Machine-learning estimates for real and hypothetical materials (not first-principles results):

Calculations on RbAuSe2 in I-42d with ML-DFT-r2SCAN yield a heat of formation of -0.63 eV per atom.

Calculations on Bi–Zr–O glass (19.4 at.% Bi, 17.2 at.% Zr and 63.4 at.% O) with ML-r2SCAN+rVV10 (remark: a learned potential made the glass) yield a mass density ρm of 7.16 g/cm3.

With ML-DFT-r2SCAN, we obtain for NaBaH3 in Pnma (temperature: 300) a lattice contribution to the thermal conductivity at 300 K (directional average, single isotope per element, r2SCAN + BTE) of 2.89 W/m-K.

With ML-DFT-r2SCAN, we obtain for In3AuRh2Mg3 in No. 189 a modulus of rigidity (G) of 35.6 GPa.

Calculations on the (112) face of BeZnS2 in No. 115 (from the bulk band edges) with ML-DFT-HSE06 yield an ionization energy of 6.75 eV.

With ML-DFT-r2SCAN, we obtain for Rb2Sb4S7 in No. 15 an optical dielectric constant calculated with r2SCAN of 6.46.

Calculations on the interface between Pd3Co and a-ZrO2, with 4.5 O/nm² at the interface with ML-DFT-r2SCAN (remark: a learned potential made the glass) yield an unrelaxed Wad of 2.36 J m⁻².

Calculations on Ca2BeSO4F4 in No. 38 with ML-r2SCAN+rVV10 yield a predicted bandgap of 6.95 eV.